Surrogate-model predictions

P4/nmm AgLaOS(102) on I4/mmm Sr3Ti2O7(001) / ML-r2SCAN+rVV10 / W_sep: 1 J/m²